La2In3Sn2Ge [P-4m2] / ML-r²SCAN / imaginary permittivity ε″ at 633 nm: 22.1
YGaAg4Rh4 [P-1, no. 2] / ML-r²SCAN / imaginary permittivity ε″ at 633 nm: 21.6
Mg3YRu2 [C2/m] / ML-r²SCAN / imaginary permittivity ε″ at 633 nm: 24.0
Ba8Ag9PdPt3Au3 [C2/m] / ML-r²SCAN / imaginary permittivity ε″ at 633 nm: 12.1
Ca2PdGa2 [C2/m, no. 12] / ML-r²SCAN / imaginary permittivity ε″ at 633 nm: 13.9
CuCo8 [I4/mmm, no. 139] / ML-r²SCAN / imaginary permittivity ε″ at 633 nm: 20.0
Ti2CrVGa2 [Immm, no. 71] / ML-r²SCAN / imaginary permittivity ε″ at 633 nm: 25.0
Ca8Au3As2 [Cmmm, no. 65] / ML-r²SCAN / imaginary permittivity ε″ at 633 nm: 6.9
NiAu4Si [F-43m] / ML-r²SCAN / imaginary permittivity ε″ at 633 nm: 20.6
ScFe4P12 [Im-3, no. 204] / ML-r²SCAN / imaginary permittivity ε″ at 633 nm: 13.4
Ba4NiCu3 [Pmm2, no. 25] / ML-r²SCAN / imaginary permittivity ε″ at 633 nm: 12.3
ScMoP [P-6m2, no. 187] / ML-r²SCAN / imaginary permittivity ε″ at 633 nm: 23.9
La3Hf3Cu3Ge6Ru7 [P3m1, no. 156] / ML-r²SCAN / imaginary permittivity ε″ at 633 nm: 21.0
YCo2FeB [P4/mmm] / ML-r²SCAN / imaginary permittivity ε″ at 633 nm: 21.9
SrCaVCuN [P4/mmm, no. 123] / ML-r²SCAN / imaginary permittivity ε″ at 633 nm: 10.4
Sr2Mg3GaAgPt3 [P3m1, no. 156] / ML-r²SCAN / imaginary permittivity ε″ at 633 nm: 11.8
YTh4AlZn3Pd [R3m, no. 160] / ML-r²SCAN / imaginary permittivity ε″ at 633 nm: 26.6
Hf3CuGe3 [C2/m, no. 12] / ML-r²SCAN / imaginary permittivity ε″ at 633 nm: 19.6
Mn5Nb6In4Sn12Te8 [R3m, no. 160] / ML-r2SCAN+rVV10 / imaginary permittivity ε″ at 633 nm: 18.8
SrVAgSi2 [I-4m2, no. 119] / ML-r²SCAN / imaginary permittivity ε″ at 633 nm: 16.4
Sc2Pd4AsPt3 [P-4m2, no. 115] / ML-r²SCAN / imaginary permittivity ε″ at 633 nm: 22.7
BaCo2B2 [I4/mmm, no. 139] / ML-r²SCAN / imaginary permittivity ε″ at 633 nm: 11.8
Ti8AsAg3Te4 [R-3m, no. 166] / ML-r2SCAN+rVV10 / imaginary permittivity ε″ at 633 nm: 14.7
Zr3Pt3In2Si [Amm2, no. 38] / ML-r²SCAN / imaginary permittivity ε″ at 633 nm: 26.4